crystal & space group & system & theory & result \\
\hline
TiRh$_{2}$Sb$_{2}$(110) surface & P4/nmm & - & an ML model of the study of adsorption in HSE06+D4 (starting from r²SCAN's structures) & adsorption energy of sulfur from HSE06 with the D4 dispersion correction -1.9 eV \\
Pd & - & isolated Ge solute atom & ML-DFT-r2SCAN & E$_{sol}$ relative to the pure solute element -1.4 eV \\
Sr$_{6}$GdRh(BiO$_{3}$)$_{6}$(3$\bar{2}$$\bar{1}$2) surface & R$\bar{3}$ & from the bulk band edges & ML-DFT-r2SCAN & valence band maximum below the vacuum level 4.1 eV \\
As$_{5}$P$_{3}$Rh$_{10}$O$_{2}$ & Pmn2$_{1}$ & - & ML-DFT-r2SCAN & shear modulus of elasticity 63 GPa \\